Estimates, from a fitted model

Each compound, then its ML-estimated second-order elastic constant C11 [GPa]
Al0.09Sc0.91N: 410
ZrNbO: 330
VTiTa: 180
Ag3IO: 74
Tb2Ti2Se7: 120
ZnPdO3: 320
F: 6.3
Zr(TeO4)2: 260